Learned estimates of DFT results for known or invented materials (not first-principles results)

Within ML-r²SCAN, a-Al2O3 with a crystalline Mo3VC4 overlayer, with 4.5 O/nm² at the interface (remark: a learned potential made the glass) is found to have a work of separation W_sep without relaxation of 2.2 J/m2. Within ML-r²SCAN, a-ZrO2 with a ReTa overlayer, with 4.5 O/nm² at the interface (remark: a learned potential made the glass) is found to have a work of separation W_sep without relaxation of 3.6 J/m2. Within ML-r²SCAN, a-ZrO2 with a SiPb overlayer (remark: a learned potential made the glass) is found to have a work of separation W_sep without relaxation of 0.6 J/m2. Within ML-r²SCAN, a-ZrO2 with a Tc3Sr overlayer (remark: a learned potential made the glass) is found to have a work of separation W_sep without relaxation of 2.6 J/m2.